Task: estimate the ML-r2SCAN result for trigonal SrY2Co3Pt3 in P3m1.
Answer: bulk modulus B 100 GPa

Q: What does ML-r²SCAN+U+rVV10 give for K3MoBr6 in Cc?
A: The bulk modulus B is 15.4 GPa.